Formula, Space group, Case, Method, Remark, Result
Mg2SrSi2O7, "Cmcm, No. 63", "interstitial O diffusion, ion charge: -2, path: the easiest", ML-HSE06 on a learned potential's paths, -, migration energy barrier 0.83 eV
Sr3InFeO7, I4mm, -, ML-r2SCAN+U, -, bulk modulus 119 GPa
"largely disordered VMo electrode on a-HfSiO4, with 7 O/nm² at the interface", -, -, ML-r2SCAN, a learned potential made the glass, unrelaxed work of separation 1.56 J/m2
Sr4OF6, "P42/nmc, No. 137", -, ML-r2SCAN, without LO-TO splitting, top zone-centre optical mode 424 cm⁻¹
La (lanthanum metal), "P63/mmc, No. 194", Al at infinite dilution, ML-r2SCAN, -, enthalpy of dissolution of the solute from its elemental form -0.65 eV
MnAsS4, C2/m, "neutral Mn vacancy, Mn-rich", ML-r2SCAN+rVV10, -, defect formation enthalpy ΔHf 4.53 eV
tin cadmium telluride Sn3Cd5Te, "I-4m2, No. 119", -, ML-r2SCAN+rVV10, -, shear modulus 14.2 GPa
calcium copper chromium sulfide CaCuCrS3, "P21/m, No. 11", -, ML-r2SCAN+rVV10, -, "average lattice thermal conductivity κL at room temperature without isotope scattering (Boltzmann transport equation, r2SCAN) 3.23 W/(m K)"
Cu(In) alloy at 900 K, -, -, ML-r2SCAN, -, ΔG_seg at grain boundaries -0.54 eV
Sc2YP2S, "Immm, No. 71", -, ML-r2SCAN, -, estimated Eg 0.00 eV
Zn6BrN3F2, "Fddd, No. 70", missing N atom, ML-HSE06, further charges may be stable, (1+/0) level relative to the valence band maximum 2.50 eV
aluminum strontium selenide Al4SrSe7, "Pc, No. 7", "La-on-Sr substitution, in the growth that favours it most", ML-r2SCAN+rVV10 with HSE06 band edges, further charges may be stable, E_form (EF at midgap) 0.22 eV